Surrogate-model predictions

| Compound | Theory | Remark | Ideal work of separation [J/m^2] |
|---|---|---|---|
| cubic GeTe(110)/cubic BN(110) | estimated r²SCAN+rVV10 | - | 0.33 |
| I41md NbP(001) on Fm-3m Mg2Ge(111) | estimated r²SCAN+rVV10 | this method failed a lab check: work of separation | 2.13 |
| orthorhombic CuTe(001)/cubic VN(100) | estimated r²SCAN+rVV10 | - | 0.63 |
| α-Al(100)/monoclinic Pt3Si(11-1) | estimated r²SCAN+rVV10 | - | 3.76 |